Compound & Space group & Method & Dielectric loss factor ε″ at 633 nm wavelength \\
\hline
HfRu$_8$Cu$_2$ & #12 & ML-DFT-r2SCAN & 40.1 \\
LuMn4InMo & P-4m2 & ML-DFT-r2SCAN & 21.9 \\
PdSr$_2$ & #70 & ML-DFT-r2SCAN & 7.6 \\
Zr$_2$ZnIr$_2$ & #15 & ML-DFT-r2SCAN & 19.7 \\
MnHf$_3$ & #123 & ML-DFT-r2SCAN & 17.5 \\
AuIn$_8$Ti$_2$ & #12 & ML-DFT-r2SCAN & 30.4 \\
LaCuBN & #129 & ML-DFT-r2SCAN & 3.9 \\
ordered SrZn$_{1.2}$Hg$_{0.8}$Co$_3$ & #2 & ML-DFT-r2SCAN & 17.2 \\
Ba$_2$Pd$_2$In$_3$ & #12 & ML-DFT-r2SCAN & 15.0 \\
PAgZnGa & Pmmm & ML-DFT-r2SCAN & 15.4 \\
Sr$_2$Pd$_3$InSn$_4$ & #115 & ML-DFT-r2SCAN & 12.7 \\
PtGaAl$_3$ & #11 & ML-DFT-r2SCAN & 28.8 \\
Al$_3$Po$_2$ & #167 & ML-r²SCAN+rVV10 & 14.1 \\
Zr$_4$V$_8$Ag$_3$S$_{24}$ & #111 & ML-DFT-r2SCAN & 6.7 \\
La2Ru2NP2 & C2/m & ML-DFT-r2SCAN & 16.7 \\
RhGa$_2$Nb$_6$ & #12 & ML-DFT-r2SCAN & 28.8 \\